Estimates for ideal, clean interfaces

Task: estimate the estimated r²SCAN+rVV10 result for BaSe3(100) with a BaZrO3(100) overlayer.
Answer: work of separation W_sep 0.49 J m-2

Task: estimate the estimated r²SCAN+rVV10 result for PdGa(100) with a TaB2(10-12) overlayer.
Answer: work of separation W_sep 2.83 J m-2

Q: What does estimated r²SCAN+rVV10 give for LaSb(100) with a Nb3Al2C(100) overlayer?
A: The work of separation W_sep is 1.86 J m-2.

Task: estimate the estimated r²SCAN+rVV10 result for MgTe(11-20) with a Ti5Si3(10-11) overlayer (remark: this method failed a lab check: work of separation).
Answer: work of separation W_sep 1.39 J m-2

Task: estimate the estimated r²SCAN+rVV10 result for Fm-3m NbN(100) on Pm-3m HoTl(110).
Answer: work of separation W_sep 2.03 J m-2

Q: What does estimated r²SCAN+rVV10 give for HoS(100) with a CuSe2(101) overlayer?
A: The work of separation W_sep is 1.51 J m-2.

Task: estimate the estimated r²SCAN+rVV10 result for Pt2Si(100) with a LaH2(110) overlayer.
Answer: work of separation W_sep 1.96 J m-2

Q: What does estimated r²SCAN+rVV10 give for CaF2(110) with a ScNiBi(110) overlayer?
A: The work of separation W_sep is 0.81 J m-2.

Task: estimate the estimated r²SCAN+rVV10 result for Pnma PdSi(111) on Pm-3m AuZn(110).
Answer: work of separation W_sep 2.25 J m-2

Q: What does estimated r²SCAN+rVV10 give for MnO2(100) with a Si(100) overlayer?
A: The work of separation W_sep is 2.97 J m-2.

Q: What does estimated r²SCAN+rVV10 give for cubic C(110) with an Ir3Ge7(110) overlayer (remark: this method failed a lab check: work of separation)?
A: The work of separation W_sep is 3.17 J m-2.

Q: What does estimated r²SCAN+rVV10 give for P4/nmm BaZrN2(001) on P4/nmm NdOCl(001)?
A: The work of separation W_sep is 0.5 J m-2.